crystal  symmetry  system  theory  remark  result
Sc6AlSnOs3  Imm2  (010) face  ML-r2SCAN  -  work function φ 3.54 eV
Fm-3m Al(100) on P63/mmc Mg(10-10), fit 2  -  -  ML-r2SCAN+rVV10  this method failed a lab check  work per unit area to separate the interface into two free surfaces 1.57 J m-2
ZnS1−xTex (x = 0.3125)/HgxZn1−xSe (x = 0.5) interface, strained to GaAs (001)  -  -  ML-HSE06+SOC  this method failed a lab check  conduction band discontinuity ΔEc (positive if higher in the second layer) -1.25 eV
Ni4Sn7As6  P6_3/m  -  ML-r2SCAN  -  Drude plasma energy ħΩ_p 3.06 eV
ZrO2-Al2O3-GeO2 glass (molar ratio 55.2:22.7:22.1)  -  -  ML-r2SCAN+rVV10  a learned potential made the glass  energy of formation ΔEf -3.14 eV atom⁻¹
TiAl3 on 4H-SiC(000-1)  -  -  ML-r2SCAN  -  areal energy density of the interface 1.61 J m-2
monolayer PtS2 on Cu(100)  -  -  ML-r2SCAN+rVV10 with HSE06 band edges  this method failed a lab check  n-SBH 1.03 eV
SrMg2Ge2  I4/mmm  -  ML-r2SCAN  -  average linear thermal expansion coefficient at 300 K 17.0 10⁻⁶/K
Cs5Nb2S4Cl9  Immm  tellurium on the chlorine site (Te_{Cl}), defect formation energy minimized over growth conditions  ML-r2SCAN+rVV10 with HSE06 band edges  further charges may be stable  formation energy with the Fermi level at midgap 1.29 eV
amorphous Fe48Co36B16  -  -  ML-r2SCAN  a learned potential made the glass; the modulus is about 15% above a fully relaxed glass's  elastic modulus (E) 170 GPa
MgZrZn  P4mm  neutral zirconium vacancy (V_{Zr}), at the Zr-rich extreme  ML-r2SCAN  -  E_f 1.98 eV
Y2O3-TiO2 glass (molar ratio 33.3:66.7)  -  -  ML-r2SCAN+rVV10  a learned potential made the glass  energy of formation ΔEf -3.63 eV atom⁻¹
Zr2RhIrBi2  Pm  at 300 K  ML-r2SCAN  -  isotopically pure κph 9.6 W/(m K)
Ti5Cu3  P4/mmm  (001) face  ML-RPBE  -  hydrogen adsorption energy calculated with the RPBE functional -0.65 eV
FrRbNaSb  P-3m1  (0001) face  ML-r2SCAN+rVV10  -  surface energy σ 0.20 J m-2
Sr3Rh2O5Br2  P63/mmc  -  ML-HSE06+D3  -  predicted band gap 2.93 eV
Mg3Au2Ag  Cmmm  (100) face  ML-r2SCAN  -  work function φ 4.09 eV
Y2MgAl2  C2/m  -  ML-r2SCAN  -  Drude plasma energy ħΩ_p 2.48 eV
Au3Cu/BeTe(001) interface  -  -  ML-r2SCAN  -  areal energy density of the interface 0.71 J m-2
RbHoS2(10-14) [R-3m] grown on Au(111) [Fm-3m]  -  -  ML-r2SCAN+rVV10  this method failed a lab check  work per unit area to separate the interface into two free surfaces 0.96 J m-2
β-(InxGa1−x)2O3 (x = 0.125)/β-Al0.25In0.25Ga1.5O3 interface, strained to β-Al0.5Ga1.5O3 (−201)  -  -  an ML model of a dielectric-dependent hybrid+SOC  this method failed a lab check  valence band discontinuity ΔEv (positive if higher in the first layer) 0.02 eV
Ga3Hf4  Immm  -  ML-r2SCAN  -  Drude plasma energy ħΩ_p 3.72 eV
sodium zinc antimonide  Pbca  -  ML-G0W0 with spin-orbit coupling  -  predicted band gap 0.85 eV
SrY2S2F4  I4/mmm  -  ML-PBEsol  without LO-TO splitting  maximum zone-center phonon frequency (no LO-TO splitting) 404 cm^-1